ML estimates for materials that may not exist (not simulated directly).

When BaₓPb₁₋ₓZrO₃ (x = 0.5)/KTaO₃ on a (001) Sr₀.₅Pb₀.₅Zr₀.₂₅Sn₀.₇₅O₃ substrate is calculated with an ML model of a dielectric-dependent hybrid + spin-orbit coupling (remark: this method failed a lab check), the band offset VBM(Ba₀.₅Pb₀.₅ZrO₃) − VBM(KTaO₃) is 0.55 eV. We ran an ML model of a dielectric-dependent hybrid + spin-orbit coupling on SrZrₓGe₁₋ₓO₃ (x = 0.75)/LaₓY₁₋ₓScO₃ (x = 0.5) on a (001) LaScO₃ substrate (remark: this method failed a lab check) and found that its band offset VBM(SrZr₀.₇₅Ge₀.₂₅O₃) − VBM(La₀.₅Y₀.₅ScO₃) is -0.47 eV. When KNbO₃/BiYO₃ on a (001) BaTiO₃ substrate is calculated with an ML model of a dielectric-dependent hybrid + spin-orbit coupling (remark: this method failed a lab check), the band offset VBM(KNbO₃) − VBM(BiYO₃) is -0.98 eV. When KTaO3/Sr0.5Ca0.5ZrO3 on GdScO3(001) is calculated with an ML model of a dielectric-dependent hybrid + spin-orbit coupling (remark: this method failed a lab check), the band offset VBM(KTaO₃) − VBM(Sr₀.₅Ca₀.₅ZrO₃) is 0.26 eV. We ran an ML model of a dielectric-dependent hybrid + spin-orbit coupling on KTaO3/BaZrO3 on LaInO3(001) (remark: this method failed a lab check) and found that its band offset VBM(KTaO₃) − VBM(BaZrO₃) is 0.33 eV. We ran an ML model of a dielectric-dependent hybrid + spin-orbit coupling on LaScO₃/BaSnₓGe₁₋ₓO₃ (x = 0.25) on a (001) AgNbO₃ substrate (remark: this method failed a lab check) and found that its band offset VBM(LaScO₃) − VBM(BaSn₀.₂₅Ge₀.₇₅O₃) is 0.10 eV. We ran an ML model of a dielectric-dependent hybrid + spin-orbit coupling on BiLuO₃/CaHfO₃ on a (001) PrScO₃ substrate (remark: this method failed a lab check) and found that its band offset VBM(BiLuO₃) − VBM(CaHfO₃) is 1.35 eV. When Ba0.5Pb0.5Hf0.25Ti0.75O3/Ba0.5Sr0.5ZrO3 on SrTiO3(001) is calculated with an ML model of a dielectric-dependent hybrid + spin-orbit coupling (remark: this method failed a lab check), the band offset VBM(Ba₀.₅Pb₀.₅Hf₀.₂₅Ti₀.₇₅O₃) − VBM(Ba₀.₅Sr₀.₅ZrO₃) is 1.19 eV. We ran an ML model of a dielectric-dependent hybrid + spin-orbit coupling on β-(AlₓGa₁₋ₓ)₂O₃ (x = 0.75)/β-Al₀.₅In₀.₂₅Ga₁.₂₅O₃ on a (001) β-Al₁.₂₅In₀.₅Ga₀.₂₅O₃ substrate (remark: this method failed a lab check) and found that its band offset VBM(β-Al₁.₅Ga₀.₅O₃) − VBM(β-Al₀.₅In₀.₂₅Ga₁.₂₅O₃) is -0.33 eV. When SrSnO₃/BaₓSr₁₋ₓTiO₃ (x = 0.5) on a (001) PrScO₃ substrate is calculated with an ML model of a dielectric-dependent hybrid + spin-orbit coupling (remark: this method failed a lab check), the band offset VBM(SrSnO₃) − VBM(Ba₀.₅Sr₀.₅TiO₃) is -1.01 eV. When KNbO₃/NaTaO₃ on a (001) KNbO₃ substrate is calculated with an ML model of a dielectric-dependent hybrid + spin-orbit coupling (remark: this method failed a lab check), the band offset VBM(KNbO₃) − VBM(NaTaO₃) is 0.20 eV. We ran an ML model of a dielectric-dependent hybrid + spin-orbit coupling on La₀.₅Bi₀.₅Al₀.₂₅Sc₀.₇₅O₃/PbTiO₃ on a (001) KTaO₃ substrate (remark: this method failed a lab check) and found that its band offset VBM(La₀.₅Bi₀.₅Al₀.₂₅Sc₀.₇₅O₃) − VBM(PbTiO₃) is -0.25 eV. We ran an ML model of a dielectric-dependent hybrid + spin-orbit coupling on LaScO₃/SrSnO₃ on a (001) PrScO₃ substrate (remark: this method failed a lab check) and found that its band offset VBM(LaScO₃) − VBM(SrSnO₃) is 0.65 eV. We ran an ML model of a dielectric-dependent hybrid + spin-orbit coupling on LaGaO₃/SrₓCa₁₋ₓZrO₃ (x = 0.5) on a (001) Ba₀.₅Pb₀.₅Hf₀.₇₅Ge₀.₂₅O₃ substrate (remark: this method failed a lab check) and found that its band offset VBM(LaGaO₃) − VBM(Sr₀.₅Ca₀.₅ZrO₃) is 0.56 eV. When LaAl0.5Sc0.5O3/LaYO3 on Ba0.5Ca0.5Hf0.75Ge0.25O3(001) is calculated with an ML model of a dielectric-dependent hybrid + spin-orbit coupling (remark: this method failed a lab check), the band offset VBM(LaAl₀.₅Sc₀.₅O₃) − VBM(LaYO₃) is 0.07 eV. When BaₓPb₁₋ₓTiO₃ (x = 0.5)/BaSnₓTi₁₋ₓO₃ (x = 0.25) on a (001) Ba₀.₅Pb₀.₅SnO₃ substrate is calculated with an ML model of a dielectric-dependent hybrid + spin-orbit coupling (remark: this method failed a lab check), the band offset VBM(Ba₀.₅Pb₀.₅TiO₃) − VBM(BaSn₀.₂₅Ti₀.₇₅O₃) is 0.65 eV. We ran an ML model of a dielectric-dependent hybrid + spin-orbit coupling on β-(InₓGa₁₋ₓ)₂O₃ (x = 0.25)/β-(InₓGa₁₋ₓ)₂O₃ (x = 0.125) on a (010) β-Al₁.₅In₀.₅O₃ substrate (remark: this method failed a lab check) and found that its band offset VBM(β-In₀.₅Ga₁.₅O₃) − VBM(β-In₀.₂₅Ga₁.₇₅O₃) is 0.09 eV. We ran an ML model of a dielectric-dependent hybrid + spin-orbit coupling on β-(InₓGa₁₋ₓ)₂O₃ (x = 0.125)/β-Al₀.₇₅In₀.₅Ga₀.₇₅O₃ on a (001) β-Al₁.₂₅Ga₀.₇₅O₃ substrate (remark: this method failed a lab check) and found that its band offset VBM(β-In₀.₂₅Ga₁.₇₅O₃) − VBM(β-Al₀.₇₅In₀.₅Ga₀.₇₅O₃) is -0.13 eV. When β-(AlₓGa₁₋ₓ)₂O₃ (x = 0.625)/β-(InₓGa₁₋ₓ)₂O₃ (x = 0.25) on a (001) β-Ga₂O₃ substrate is calculated with an ML model of a dielectric-dependent hybrid + spin-orbit coupling (remark: this method failed a lab check), the band offset VBM(β-Al₁.₂₅Ga₀.₇₅O₃) − VBM(β-In₀.₅Ga₁.₅O₃) is -0.33 eV. We ran an ML model of a dielectric-dependent hybrid + spin-orbit coupling on YₓBi₁₋ₓInO₃ (x = 0.5)/KTaO₃ on a (001) NdScO₃ substrate (remark: this method failed a lab check) and found that its band offset VBM(Y₀.₅Bi₀.₅InO₃) − VBM(KTaO₃) is 0.80 eV. We ran an ML model of a dielectric-dependent hybrid + spin-orbit coupling on K0.5Na0.5NbO3/NaTa0.25Sb0.75O3 on AgNbO3(001) (remark: this method failed a lab check) and found that its band offset VBM(K₀.₅Na₀.₅NbO₃) − VBM(NaTa₀.₂₅Sb₀.₇₅O₃) is 0.62 eV. When Sr₀.₅Pb₀.₅Sn₀.₅Ti₀.₅O₃/Ba₀.₅Ca₀.₅Hf₀.₂₅Sn₀.₇₅O₃ on a (001) Ba₀.₅Pb₀.₅SnO₃ substrate is calculated with an ML model of a dielectric-dependent hybrid + spin-orbit coupling (remark: this method failed a lab check), the band offset VBM(Sr₀.₅Pb₀.₅Sn₀.₅Ti₀.₅O₃) − VBM(Ba₀.₅Ca₀.₅Hf₀.₂₅Sn₀.₇₅O₃) is 1.20 eV. We ran an ML model of a dielectric-dependent hybrid + spin-orbit coupling on BaₓPb₁₋ₓZrO₃ (x = 0.5)/CaSnO₃ on a (001) PbSnO₃ substrate (remark: this method failed a lab check) and found that its band offset VBM(Ba₀.₅Pb₀.₅ZrO₃) − VBM(CaSnO₃) is 1.20 eV. When PbZrₓTi₁₋ₓO₃ (x = 0.25)/BaZrO₃ on a (001) KTaO₃ substrate is calculated with an ML model of a dielectric-dependent hybrid + spin-orbit coupling (remark: this method failed a lab check), the band offset VBM(PbZr₀.₂₅Ti₀.₇₅O₃) − VBM(BaZrO₃) is 1.25 eV. When β-(InₓGa₁₋ₓ)₂O₃ (x = 0.125)/β-Al₁.₂₅In₀.₂₅Ga₀.₅O₃ on a (010) β-AlIn₀.₅Ga₀.₅O₃ substrate is calculated with an ML model of a dielectric-dependent hybrid + spin-orbit coupling (remark: this method failed a lab check), the band offset VBM(β-In₀.₂₅Ga₁.₇₅O₃) − VBM(β-Al₁.₂₅In₀.₂₅Ga₀.₅O₃) is 0.11 eV. When BaHf0.75Ti0.25O3/KNbO3 on LaLuO3(001) is calculated with an ML model of a dielectric-dependent hybrid + spin-orbit coupling (remark: this method failed a lab check), the band offset VBM(BaHf₀.₇₅Ti₀.₂₅O₃) − VBM(KNbO₃) is -0.40 eV. We ran an ML model of a dielectric-dependent hybrid + spin-orbit coupling on BaSnₓTi₁₋ₓO₃ (x = 0.75)/SrZrO₃ on a (001) CaZr₀.₇₅Ti₀.₂₅O₃ substrate (remark: this method failed a lab check) and found that its band offset VBM(BaSn₀.₇₅Ti₀.₂₅O₃) − VBM(SrZrO₃) is -0.01 eV. We ran an ML model of a dielectric-dependent hybrid + spin-orbit coupling on NaTaO₃/PbHfO₃ on a (001) Ba₀.₅Pb₀.₅Hf₀.₂₅Sn₀.₇₅O₃ substrate (remark: this method failed a lab check) and found that its band offset VBM(NaTaO₃) − VBM(PbHfO₃) is -0.67 eV. When BaTiO3/PbSn0.75Ti0.25O3 on Ba0.5Pb0.5Sn0.5Ti0.5O3(001) is calculated with an ML model of a dielectric-dependent hybrid + spin-orbit coupling (remark: this method failed a lab check), the band offset VBM(BaTiO₃) − VBM(PbSn₀.₇₅Ti₀.₂₅O₃) is -0.38 eV. When BaₓPb₁₋ₓZrO₃ (x = 0.5)/BaHfₓSn₁₋ₓO₃ (x = 0.5) on a (001) PbZr₀.₇₅Sn₀.₂₅O₃ substrate is calculated with an ML model of a dielectric-dependent hybrid + spin-orbit coupling (remark: this method failed a lab check), the band offset VBM(Ba₀.₅Pb₀.₅ZrO₃) − VBM(BaHf₀.₅Sn₀.₅O₃) is 0.95 eV. We ran an ML model of a dielectric-dependent hybrid + spin-orbit coupling on β-(AlₓGa₁₋ₓ)₂O₃ (x = 0.25)/β-AlInₓGa₁₋ₓO₃ (x = 0.5) on a (2̄01) β-Al₁.₅Ga₀.₅O₃ substrate (remark: this method failed a lab check) and found that its band offset VBM(β-Al₀.₅Ga₁.₅O₃) − VBM(β-AlIn₀.₅Ga₀.₅O₃) is -0.36 eV. When LaAlₓY₁₋ₓO₃ (x = 0.75)/K₀.₅Ag₀.₅Ta₀.₂₅Nb₀.₇₅O₃ on a (001) BaTiO₃ substrate is calculated with an ML model of a dielectric-dependent hybrid + spin-orbit coupling (remark: this method failed a lab check), the band offset VBM(LaAl₀.₇₅Y₀.₂₅O₃) − VBM(K₀.₅Ag₀.₅Ta₀.₂₅Nb₀.₇₅O₃) is -0.35 eV.